ML estimates for materials that may not exist:

Q: What does ML-r²SCAN give for Rh2(MoO4)3 (R-3)?
A: The summed IR intensity ΣI_IR is 20572 km/mol.

Q: What does ML-r2SCAN+U and HSE06 give for Sr₃Ga₂Sn₄O₁₄ (C2/c)?
A: The summed IR intensity ΣI_IR is 14154 km/mol.

Q: What does ML-r2SCAN+U give for La₂RhAlO₆ (R3̄)?
A: The summed IR intensity ΣI_IR is 9502 km/mol.

Task: estimate the ML-r²SCAN result for RaWS₄ (I4₁/a).
Answer: summed IR intensity ΣI_IR 1372 km/mol

Task: estimate the ML-r2SCAN+U and HSE06 result for Co₂(HgO₃)F₂ (Pnma).
Answer: summed IR intensity ΣI_IR 4724 km/mol

Task: estimate the ML-r2SCAN+U and HSE06 result for RbFe₃(SeO₃)₂F₆ (P1).
Answer: summed IR intensity ΣI_IR 10254 km/mol

Task: estimate the ML-r2SCAN+rVV10 and r2SCAN result for GeS (P2/c).
Answer: summed IR intensity ΣI_IR 1042 km/mol

Q: What does ML-r²SCAN give for K₂In₂B₂P₄O₁₆(OH)₂ (P1̄)?
A: The summed IR intensity ΣI_IR is 12471 km/mol.

Task: estimate the ML-r²SCAN result for KSr₂RuO₅ (P2₁).
Answer: summed IR intensity ΣI_IR 6525 km/mol

Q: What does ML-r2SCAN+U and HSE06 give for Ca₃As₂Si₄O₁₄ (P3̄m1)?
A: The summed IR intensity ΣI_IR is 19157 km/mol.

Task: estimate the ML-r2SCAN+rVV10 and HSE06 result for NaEuAsS₃ (P2₁/c).
Answer: summed IR intensity ΣI_IR 1452 km/mol

Task: estimate the ML-r2SCAN+U and HSE06 result for Rb₂NaWF₆ (F4̄3m).
Answer: summed IR intensity ΣI_IR 1722 km/mol

Task: estimate the ML-r2SCAN and HSE06 result for BaRuTaO₆ (P312).
Answer: summed IR intensity ΣI_IR 11174 km/mol

Task: estimate the ML-PBEsol+U result for Sr₃CuRuO₆ (C2/c).
Answer: summed IR intensity ΣI_IR 7211 km/mol

Task: estimate the ML-r²SCAN result for NdBO₃ (C2/c).
Answer: summed IR intensity ΣI_IR 4804 km/mol

Q: What does ML-r2SCAN+U and HSE06 give for FeScGa₂O₆ (C2/c)?
A: The summed IR intensity ΣI_IR is 8676 km/mol.